| Compound | Space group | Theory | Bulk over shear modulus |
|---|---|---|---|
| orthorhombic SnGe2Pd9 | Cmmm | ML-DFT-r2SCAN | 3.3 |